| Compound | Symmetry | System | Theory | Remark | Result |
|---|---|---|---|---|---|
| Si0.4375Ge0.5625/Si0.96875Ge0.03125 on Ge(001) | - | - | ML-HSE06 with spin–orbit coupling | this method failed a lab check | electron barrier from the first layer into the second -0.47 eV |
| hexagonal Sr5Ca5Al5Ga5Bi2 | P-6m2, no. 187 | - | ML-DFT-r2SCAN | - | plasma frequency 1.85 eV |
| amorphous As95Al5 oxynitride with 14% N | - | - | ML-DFT-HSE06 | a learned potential made the glass | estimated gap with tail states 3.63 eV |
| β-(Al0.25Ga0.75)2O3/β-(Al0.625Ga0.375)2O3 on β-AlIn0.25Ga0.75O3(−201) | - | - | an ML model of a dielectric-dependent hybrid with spin–orbit coupling | this method failed a lab check | hole barrier from the first layer into the second 0.25 eV |
| In0.75Al0.25As/MgSe0.9375Te0.0625 on In0.5Ga0.5As(001) | - | - | ML-HSE06 with spin–orbit coupling | this method failed a lab check | electron barrier from the first layer into the second 0.80 eV |
| NbIr/GaN(000-1) metal-semiconductor junction | - | - | ML-DFT-r2SCAN | - | interface energy 1.05 J/m² |
| ZnMgS (Zn fraction 0.375)/Zn0.8125Cd0.1875S0.875Se0.125 on GaAs(110) | - | - | ML-HSE06 with spin–orbit coupling | this method failed a lab check | electron barrier from the first layer into the second -0.53 eV |
| melt-quenched amorphous Te-Ga-Ge (14 at.% Ga and 3 at.% Ge, balance Te) | - | - | ML-r²SCAN+rVV10 | a learned potential made the glass | Young's modulus 20.9 GPa |
| triclinic Cs3K3P2Se8 | P-1, no. 2 | - | ML-HSEsol | without LO-TO splitting | top optical phonon 455 cm⁻¹ |
| rhombohedral CdNiPt3O8 | R-3m, no. 166 | - | ML-r²SCAN+rVV10 | - | mean electron mass 1.09 electron masses |
| tetragonal MgZn4S5 | I-4, no. 82 | (001)-oriented surface | ML-r²SCAN+rVV10 | - | ionization potential 6.30 eV |
| Cr4CsMg3Te8 | R-3m | - | ML-r²SCAN+rVV10 | - | estimated band gap 0.00 eV |
| hexagonal CsPaAs2 | P63/mmc, no. 194 | - | ML-DFT-r2SCAN | - | bulk modulus 43.5 GPa |
| monolayer TiS3 on TaS2 | - | - | ML-r²SCAN+rVV10 with HSE06 band edges | this method failed a lab check | electron barrier 0.95 eV |
| monoclinic LaBiSe3 | P21/m, no. 11 | - | ML-r²SCAN+rVV10 | without LO-TO splitting | top optical phonon 193 cm⁻¹ |
| hexagonal Hf2SiC | P63/mmc, no. 194 | - | ML-DFT-r2SCAN | - | shear modulus 114 GPa |